Estimated by a model fitted to DFT

crystal & functional & remark & work of separation [J/m²] \\
\hline
Im-3m Ir3Ge7(110) on Fm-3m Ag(110) & estimated r2SCAN+rVV10 & - & 1.88 \\
Fe(100) covered by Ti$_3$Al(0001) & estimated r2SCAN+rVV10 & - & 4.67 \\
Ba$_2$ZrO$_4$(001) covered by TaAs$_2$(20-1) & estimated r2SCAN+rVV10 & this method failed a lab check: work of separation & 0.58 \\
Al(110) covered by ZrTe$_3$(10-1) & estimated r2SCAN+rVV10 & - & 1.07 \\
I4/mmm TiH2(101) on P63mc GaN(10-10) & estimated r2SCAN+rVV10 & this method failed a lab check: work of separation & 2.53 \\
Tc(10-11) covered by Co$_2$MnSi(211) & estimated r2SCAN+rVV10 & - & 4.89 \\
P63/mmc Tc(0001) on P6/mmm HfB2(0001) & estimated r2SCAN+rVV10 & - & 5.49 \\
Ag$_2$SO$_4$(011) covered by Gd$_3$BiO$_3$(100) & estimated r2SCAN+rVV10 & - & 1.73 \\
LaP(100) covered by TaC(100) & estimated r2SCAN+rVV10 & this method failed a lab check: work of separation & 1.13 \\
Im-3m W(110) on I41/a CaWO4(001) & estimated r2SCAN+rVV10 & this method failed a lab check: work of separation & 1.53 \\
LaSn$_3$(100) covered by Cu(111) & estimated r2SCAN+rVV10 & - & 2.18 \\
TeO$_2$(101) covered by LaZn$_5$(11-21) & estimated r2SCAN+rVV10 & this method failed a lab check: work of separation & 2.2 \\
P21/m Ir4Si5(10-1) on P-3m1 ZrS2(0001) & estimated r2SCAN+rVV10 & this method failed a lab check: work of separation & 0.91 \\
Rh(100) covered by Nb$_5$Te$_4$(100) & estimated r2SCAN+rVV10 & - & 1.82 \\
rhombohedral LaAlO$_3$(01-12) covered by Cu$_2$ZnGeSe$_4$(001) & estimated r2SCAN+rVV10 & - & 1.32 \\
Bi$_2$Se$_3$O$_{10}$(100) covered by RbLaO$_2$(10-14) & estimated r2SCAN+rVV10 & - & 1.06 \\